Surrogate-model predictions for known or invented materials.

crystal & space group & system & functional & ionization potential [eV] \\
\hline
C₈H₆N₄O₈(102̄) slab & P2₁/c & from the bulk band edges & ML-r²SCAN+rVV10 & 6.85 \\